PbSnO3/YSc0.75In0.25O3 on Ba0.5Sr0.5HfO3(001)
functional: an ML model of a dielectric-dependent hybrid+SOC
remark: this method failed a lab check
valence-band offset (PbSnO3 minus YSc0.75In0.25O3): 0.5 eV

Ti3C2Cl2/1L MoSSe (Se side down) junction
functional: ML-r2SCAN+rVV10 with HSE06 band edges
remark: this method failed a lab check
n-type Schottky barrier height: 1.0 eV

Pt3Y electrode on a-HfO2
functional: ML-r2SCAN
remark: a learned potential made the glass; this method failed a lab check
WF_eff: 4.4 eV

B1 Cs1 O3 Zn1 (space group P6_3/mmc)
functional: ML-r2SCAN
ΔEf: -2.1 eV/atom

CuPd(110) on ScN(001) (rock salt structure)
functional: ML-r2SCAN+rVV10 with HSE06 band edges
n-type Schottky barrier height: 0.1 eV

Ge1 Li2 Mn1 Se4 (space group I-42m)
functional: ML-r2SCAN
hole mass: 2.4 m0

C1 Ga2 V6 (space group P-62m)
functional: ML-r2SCAN
intraband plasma frequency: 2.2 eV

yttrium orthoaluminate (YAlO3) (space group R-3c), substitutional Mg impurity at the Y site (Mg_{Y})
functional: ML-r2SCAN with HSE06 band edges
remark: further charges may be stable
acceptor ionization energy (0/1-): 0.9 eV

Ni3Sn (space group Pm-3m)
functional: ML-r2SCAN
electron-phonon resistivity at 300 K: 32 μΩ-cm

InP0.6875Sb0.3125/In0.125Ga0.875Sb on InAs(001)
functional: ML-HSE06+SOC
remark: this method failed a lab check
valence-band offset (InP0.6875Sb0.3125 minus In0.125Ga0.875Sb): -0.5 eV

amorphous As5Te63Ge32
functional: ML-r2SCAN+rVV10
remark: a learned potential made the glass
Young modulus: 22 GPa

Ag3VSe4 (space group Pmn21), V on Se's site
functional: ML-DD-RSH-CAM
remark: further charges may be stable
donor level (1+/0) above Ev: 0.5 eV

K4 Nb8 O34 P4 Si1 (space group P-4m2)
functional: ML-r2SCAN
bulk modulus B: 107 GPa

a-Si0.6Hf0.4O1.22N0.52 on a 4H-SiC substrate
functional: ML-r2SCAN with hybrid band edges
remark: a learned potential made the glass; this method failed a lab check
conduction-band offset (Si0.6Hf0.4O1.22N0.52 minus 4H-SiC): 1.4 eV

Al2 La2 Sr1 (space group P-3m1), (10-11) surface plane
functional: ML-r2SCAN
E_vac − EF: 2.6 eV

MgCN2(01-12)/Si(100) interface
functional: ML-r2SCAN+rVV10
remark: this method failed a lab check
work of separation: 0.7 J m⁻²

Ti5Si3 on CdTe(110)
functional: ML-r2SCAN
interfacial energy γ: 0.9 J m⁻²

Si(110)/TaB2 interface, with Be segregation
functional: ML-r2SCAN
interfacial energy γ: 1.0 J m⁻²

P impurity in Ru at T = 450 K
functional: ML-r2SCAN
segregation free energy at grain boundaries (ΔF_seg): -1.4 eV

B1 Co3 La1 (space group Imma)
functional: ML-r2SCAN
average linear thermal expansion coefficient at 300 K: 11 ppm/K

Cu1 Mn1 O4 V1 (space group P-1), H in an interstitial position (H_{i})
functional: ML-r2SCAN with HSE06 band edges
remark: further charges may be stable
donor level (1+/0) above Ev: 1.2 eV

Mg3 Zn2 (space group P4_132), Mg interstitial migration, path: the easiest
functional: ML-r2SCAN on a learned potential's paths
activation energy for migration: 0.1 eV

(MgO)0.525(Ta2O5)0.25(GeO2)0.225 glass
functional: ML-r2SCAN
remark: a learned potential made the glass
static k value: 14

amorphous La57Zn20Hf15Ti8 oxide
functional: ML-r2SCAN+rVV10
remark: a learned potential made the glass
formation energy per atom: -3.4 eV/atom

Ga20Ge3Te39Se38 glass
functional: ML-r2SCAN+rVV10
remark: a learned potential made the glass
Young modulus: 23 GPa

Ga0.8125In0.1875P/Zn0.8125Mg0.1875S0.25Se0.75 heterostructure on a (001) GaAs substrate
functional: ML-HSE06+SOC
remark: this method failed a lab check
conduction-band offset (Zn0.8125Mg0.1875S0.25Se0.75 minus In0.1875Ga0.8125P): -0.1 eV

Ag1 Ga1 O6 Te2 (space group Pnma)
functional: ML-r2SCAN
hole mass: 4 m0

C17H20N2 (space group P2_1)
functional: ML-HSE06+D3
predicted energy gap: 4.3 eV

Y2BaTe4 (space group Fd-3m), at 300 K
functional: ML-r2SCAN+rVV10
kL (no isotope scattering): 1.5 W/m·K

Cu1 Pr1 S2 (space group P2_1/c), (1 0 0) surface plane
functional: ML-r2SCAN
remark: 4f levels left out
IP: 5.2 eV

Al0.5Ga0.5As0.8125Sb0.1875/AlAs heterostructure on a (001) GaAs substrate
functional: ML-HSE06+SOC
remark: this method failed a lab check
valence-band offset (Al0.5Ga0.5As0.8125Sb0.1875 minus AlAs): 0.7 eV

TeO2 (space group Pbca), Sb on Te's site
functional: ML-DD-RSH-CAM
remark: further charges may be stable
acceptor ionization energy (0/1-): 1.6 eV